Machine-learning estimates, not calculations

{"formula": "orthorhombic Zr2Se(100) on α-Pt2Si(101)", "xc": "ML-estimated r²SCAN+rVV10", "work of separation [J/m²]": 2.22}
{"formula": "hexagonal NbSe2(0001) on trigonal Ti3O(0001)", "xc": "ML-estimated r²SCAN+rVV10", "work of separation [J/m²]": 3.11}
{"formula": "α-SrBr2(100) on monoclinic SrGeO3(11-1)", "xc": "ML-estimated r²SCAN+rVV10", "work of separation [J/m²]": 1.04}
{"formula": "orthorhombic HfSi(210) on tetragonal TaAs(001)", "xc": "ML-estimated r²SCAN+rVV10", "work of separation [J/m²]": 3.75}
{"formula": "C15 MgCu2(100) on monoclinic Pd7Se2(10-1)", "xc": "ML-estimated r²SCAN+rVV10", "work of separation [J/m²]": 3.12}
{"formula": "Ce(111)/NbSi2(0001)", "xc": "ML-estimated r²SCAN+rVV10", "remark": "this method has passed no lab check, and failed one on pairs that react", "work of separation [J/m²]": 3.1}
{"formula": "tetragonal YSi2(001) on tetragonal Cr5B3(001)", "xc": "ML-estimated r²SCAN+rVV10", "work of separation [J/m²]": 5.9}
{"formula": "cubic BaS(100) on chalcopyrite ZnSnSb2(100)", "xc": "ML-estimated r²SCAN+rVV10", "work of separation [J/m²]": 0.28}
{"formula": "orthorhombic YSi(111) on C49 ZrSi2(010)", "xc": "ML-estimated r²SCAN+rVV10", "work of separation [J/m²]": 2.38}
{"formula": "cubic LuS(100) on orthorhombic Ru5Si3(010)", "xc": "ML-estimated r²SCAN+rVV10", "work of separation [J/m²]": 2.49}
{"formula": "orthorhombic Mo2C(101) on CsCl-type NdZn(111)", "xc": "ML-estimated r²SCAN+rVV10", "work of separation [J/m²]": 3.44}
{"formula": "Fm-3m Pt(111) on Cmcm ZrGe2(010)", "xc": "ML-estimated r²SCAN+rVV10", "work of separation [J/m²]": 4.14}
{"formula": "rhombohedral NdAlO3(11-20) on cubic Si(110)", "xc": "ML-estimated r²SCAN+rVV10", "work of separation [J/m²]": 1.82}
{"formula": "palmierite-type Ba3P2O8(0001) on hexagonal perovskite Ba5Ta4O15(0001)", "xc": "ML-estimated r²SCAN+rVV10", "work of separation [J/m²]": 1.4}
{"formula": "hexagonal Ti(10-11) on rhombohedral Ni3C(10-14)", "xc": "ML-estimated r²SCAN+rVV10", "work of separation [J/m²]": 5.67}
{"formula": "cubic Nb3Pt(110) on hexagonal MoC(11-20)", "xc": "ML-estimated r²SCAN+rVV10", "work of separation [J/m²]": 4.8}